Compound & Space group & Functional & Remark & Highest zone-center phonon frequency [cm⁻¹] \\
\hline
HfSnO4 & I-4m2 & ML-r²SCAN & without LO-TO splitting & 741 \\
InSr₂S₄ & P1̄ & ML-r2SCANh & without LO-TO splitting & 426 \\
PbGeTe₂ & R3m & ML-r2SCAN+rVV10 & without LO-TO splitting & 154 \\
HgAg₂GeS₄ & Pc & ML-r2SCAN+rVV10 & without LO-TO splitting & 386 \\
DyO₄N & Aem2 & ML-r²SCAN & without LO-TO splitting & 1667 \\
Ca₃Cd₃Ge₂PdO₁₄ & R3̄c & ML-r²SCAN & without LO-TO splitting & 778 \\
MoV₆Se₁₁S₃ & C2/c & ML-r²SCAN & without LO-TO splitting & 404 \\
ZrNiLa₂O₆ & P2₁/c & ML-r2SCAN+U & without LO-TO splitting & 679 \\